{"compound": "a-Al2O3/Tl3Rh interface", "method": "ML-r²SCAN", "remark": "a learned potential made the glass", "W_sep (unrelaxed) [J/m^2]": 0.29}
{"compound": "a-Al2O3/AlSi3 interface", "method": "ML-r²SCAN", "remark": "a learned potential made the glass", "W_sep (unrelaxed) [J/m^2]": 2.01}
{"compound": "crystalline HfZrN2 on amorphous HfSiO4 with 7 O/nm² between them", "method": "ML-r²SCAN", "remark": "a learned potential made the glass", "W_sep (unrelaxed) [J/m^2]": 3.22}
{"compound": "Zr3Ti on amorphous HfO2", "method": "ML-r²SCAN", "remark": "a learned potential made the glass", "W_sep (unrelaxed) [J/m^2]": 3.86}
{"compound": "a-ZrO2/largely disordered BaRu interface", "method": "ML-r²SCAN", "remark": "a learned potential made the glass", "W_sep (unrelaxed) [J/m^2]": 3.03}
{"compound": "a-HfO2/Au3Pd interface, with 4.5 interfacial O atoms per nm²", "method": "ML-r²SCAN", "remark": "a learned potential made the glass", "W_sep (unrelaxed) [J/m^2]": 2.52}
{"compound": "a-HfO2/Y3Ni interface", "method": "ML-r²SCAN", "remark": "a learned potential made the glass", "W_sep (unrelaxed) [J/m^2]": 3.73}
{"compound": "a-ZrO2/MoTi interface, with 2 interfacial O atoms per nm²", "method": "ML-r²SCAN", "remark": "a learned potential made the glass", "W_sep (unrelaxed) [J/m^2]": 3.88}
{"compound": "a-SiO2/crystalline Hf interface", "method": "ML-r²SCAN", "remark": "a learned potential made the glass", "W_sep (unrelaxed) [J/m^2]": 3.34}
{"compound": "a-HfO2/crystalline AuC interface", "method": "ML-r²SCAN", "remark": "a learned potential made the glass", "W_sep (unrelaxed) [J/m^2]": 1.39}
{"compound": "a-SiO2/HfNi interface", "method": "ML-r²SCAN", "remark": "a learned potential made the glass", "W_sep (unrelaxed) [J/m^2]": 2.29}
{"compound": "a-HfO2/CrY interface", "method": "ML-r²SCAN", "remark": "a learned potential made the glass", "W_sep (unrelaxed) [J/m^2]": 3.62}
{"compound": "a-Al2O3/Ni3Ti interface, with 7 interfacial O atoms per nm²", "method": "ML-r²SCAN", "remark": "a learned potential made the glass", "W_sep (unrelaxed) [J/m^2]": 2.94}
{"compound": "a-ZrO2/largely disordered CrHf interface", "method": "ML-r²SCAN", "remark": "a learned potential made the glass", "W_sep (unrelaxed) [J/m^2]": 4.62}
{"compound": "a-HfO2/crystalline Ti3Mo interface", "method": "ML-r²SCAN", "remark": "a learned potential made the glass", "W_sep (unrelaxed) [J/m^2]": 4.04}
{"compound": "a-Al2O3/crystalline HfZrN2 interface, with 2 interfacial O atoms per nm²", "method": "ML-r²SCAN", "remark": "a learned potential made the glass", "W_sep (unrelaxed) [J/m^2]": 3.55}
{"compound": "a-HfO2/crystalline Tc3GaN4 interface", "method": "ML-r²SCAN", "remark": "a learned potential made the glass", "W_sep (unrelaxed) [J/m^2]": 1.96}
{"compound": "a-ZrO2/crystalline W3Cr interface", "method": "ML-r²SCAN", "remark": "a learned potential made the glass", "W_sep (unrelaxed) [J/m^2]": 3.07}
{"compound": "a-Al2O3/WGa interface", "method": "ML-r²SCAN", "remark": "a learned potential made the glass", "W_sep (unrelaxed) [J/m^2]": 0.74}
{"compound": "a-HfSiO4/Al3Cd interface", "method": "ML-r²SCAN", "remark": "a learned potential made the glass", "W_sep (unrelaxed) [J/m^2]": 1.00}
{"compound": "a-ZrO2/Ba3Si interface", "method": "ML-r²SCAN", "remark": "a learned potential made the glass", "W_sep (unrelaxed) [J/m^2]": 2.78}
{"compound": "a-HfO2/crystalline MoPdN2 interface, with 7 interfacial O atoms per nm²", "method": "ML-r²SCAN", "remark": "a learned potential made the glass", "W_sep (unrelaxed) [J/m^2]": 3.10}
{"compound": "a-Al2O3/largely disordered CaTi interface, with 4.5 interfacial O atoms per nm²", "method": "ML-r²SCAN", "remark": "a learned potential made the glass", "W_sep (unrelaxed) [J/m^2]": 3.14}
{"compound": "a-ZrO2/Zr3Rh interface", "method": "ML-r²SCAN", "remark": "a learned potential made the glass", "W_sep (unrelaxed) [J/m^2]": 3.97}
{"compound": "a-Al2O3/Ag3Al interface", "method": "ML-r²SCAN", "remark": "a learned potential made the glass", "W_sep (unrelaxed) [J/m^2]": 0.89}
{"compound": "a-HfSiO4/largely disordered FeZr interface", "method": "ML-r²SCAN", "remark": "a learned potential made the glass", "W_sep (unrelaxed) [J/m^2]": 2.93}
{"compound": "a-SiO2/largely disordered Pt3Y interface", "method": "ML-r²SCAN", "remark": "a learned potential made the glass", "W_sep (unrelaxed) [J/m^2]": 1.76}
{"compound": "a-ZrO2/largely disordered Al3Cu interface, with 7 interfacial O atoms per nm²", "method": "ML-r²SCAN", "remark": "a learned potential made the glass", "W_sep (unrelaxed) [J/m^2]": 3.52}
{"compound": "Ga on amorphous Al2O3", "method": "ML-r²SCAN", "remark": "a learned potential made the glass", "W_sep (unrelaxed) [J/m^2]": 0.68}
{"compound": "a-ZrO2/Ru3Ti interface", "method": "ML-r²SCAN", "remark": "a learned potential made the glass", "W_sep (unrelaxed) [J/m^2]": 2.86}
{"compound": "a-ZrO2/Al3Ag interface", "method": "ML-r²SCAN", "remark": "a learned potential made the glass", "W_sep (unrelaxed) [J/m^2]": 1.96}
{"compound": "a-HfSiO4/crystalline Nb3ZrN4 interface, with 4.5 interfacial O atoms per nm²", "method": "ML-r²SCAN", "remark": "a learned potential made the glass", "W_sep (unrelaxed) [J/m^2]": 2.97}